ML-HSE06 on a learned potential's paths gives Sc(i) diffusion in triclinic Sc5SnSb3Te4S9 (#2) (ion charge: 3, path: the easiest) a migration energy of 1.50 eV.